Properties predicted by machine learning.

ML-r²SCAN+rVV10 run on antimony (0001) on top of tantalum disilicide (11−21) (C40 structure) (remark: this method failed a lab check) finished: W_sep = 1.14 J m-2
ML-PBEsol with spin–orbit coupling run on MoFe [Fd-3m] finished: resistivity ρ at 300 K = 24.9 μΩ-cm
ML-r²SCAN with HSE06 band edges run on Zr6FeAl2 on AlGaAs2 (110) (remark: this method failed a lab check) finished: barrier height Φ_Bn = 0.67 eV
ML-GW (G0W0 from HSE06) run on MnMgGe [Pnma] finished: estimated bandgap energy = 0.45 eV
ML-r²SCAN+U, with HSE06's ε∞ run on ScVP2O8 [C2/m] finished: ε(0) = 9.8
ML-r²SCAN run on Sc2Gd2BaO7 [P4_2/mnm] finished: rigidity modulus = 77 GPa
ML-r²SCAN run on Zr15ScCuO31 [P1] finished: estimated bandgap energy = 1.03 eV
ML-r²SCAN+rVV10 run on TiHf2Se6(2 0 -1) [C2/m] finished: valence band maximum below the vacuum level = 5.70 eV
ML-HSE06 run on Mg4ScZnNi4 [I4/mcm] finished: estimated bandgap energy = 0.00 eV
ML-r²SCAN run on KAsTeO6(0 0 1) [Imma] finished: valence band maximum below the vacuum level = 5.48 eV
ML-r²SCAN run on HgGa6Zn6Tl [C2/m] finished: estimated bandgap energy = 0.00 eV
ML-r²SCAN with HSE06 band edges run on ScAlO3 (scandium aluminate) [Pnma], Al_i defect, under the most favorable growth conditions for the defect (remark: further charges may be stable) finished: E_form (E_F at midgap) = 3.13 eV
ML-r²SCAN+rVV10 run on In4Se3S [Pmn2_1] (remark: without LO-TO splitting) finished: highest Γ-point phonon frequency = 287 cm-1
ML-r²SCAN run on hafnon (hafnium silicate), (1 1 0) surface finished: valence band maximum below the vacuum level = 8.02 eV
ML-r²SCAN+rVV10 with HSE06 band edges run on CuRbTe3 [C2], N_Te defect, under the most favorable growth conditions for the defect (remark: further charges may be stable) finished: E_form (E_F at midgap) = 3.80 eV
ML-r²SCAN run on Sr7CoCu7O16 [P3121] finished: bulk modulus K = 113 GPa
ML-r²SCAN+rVV10 run on CdMg4S5(0001) [R-3m] finished: surface formation energy = 0.86 J m-2
ML-r²SCAN run on Au4Co3 [I4/mmm] finished: resistivity ρ at 300 K = 7.8 μΩ-cm
ML-r²SCAN run on melt-quenched amorphous 56HfO2–29TiO2–15WO3 (mol%) (remark: a learned potential made the glass) finished: low-frequency dielectric constant = 19.4
ML-r²SCAN run on La8O3N4 [C2/m] finished: rigidity modulus = 60 GPa
ML-HSE06 with spin–orbit coupling run on In0.125Ga0.875P/In0.0625Al0.9375P on In0.35Ga0.65As(110) (remark: this method failed a lab check) finished: valence band discontinuity ΔE_v (positive if higher in In0.125Ga0.875P) = 0.49 eV
ML-HSE06, on the structure from r²SCANh run on Cu2BaSiSe3S [Cm] finished: optical dielectric constant ε_∞ calculated with HSE06 = 6.11
ML-r²SCAN with hybrid band edges run on Nb0.9Ga0.1O2.4–gallium nitride interface (remark: a learned potential made the glass; this method failed a lab check) finished: conduction band offset (CBO, Nb0.9Ga0.1O2.4 relative to GaN) = 0.83 eV
ML-r²SCAN+rVV10 run on lead (001) on top of barium tungstate (001) (scheelite structure) (remark: this method failed a lab check) finished: W_sep = 0.30 J m-2